{"compound": "CaTiSiO5(100) [P2_1/c] covered by RuO2(101) [P4_2/mnm]", "method": "ML-r²SCAN+rVV10 with HSE06 band edges", "remark": "this method failed a lab check", "Ec − EF at the interface [eV]": 1.38}
{"compound": "tetragonal intermetallic Fe4In", "space_group": "I4/mmm, no. 139", "method": "ML-r²SCAN", "estimated band gap Eg [eV]": 0.00}